Estimates, from a fitted model

Columns: ML-estimated heat conductivity [W/mK]; ML-estimated bulk modulus [GPa]; ML-estimated isotropic shear modulus [gigapascals]; ML-estimated characteristic Debye temperature [K]
Sc$_{1.06}$Yb$_{0.94}$Ti$_{2}$S$_{7}$, 1.11 69 33.8 330
RbAg5Te3 (P42/mnm), 0.190 35.2 11.6 139
Zn$_{2}$O, 8.3 79 25.4 291
YbSi$_{6}$, 13.6 100 55 441
Ag$_{3}$Mg$_{3}$YCsF$_{13}$, 0.92 68 27.6 324
Al$_{2}$SrGeSe$_{6}$, 0.73 37.2 19.3 232
Re$_{3}$K$_{2}$Se$_{3}$S$_{16}$, 1.73 17.9 10.7 183
DyCu4.3Ga7.7, 29.9 104 54 350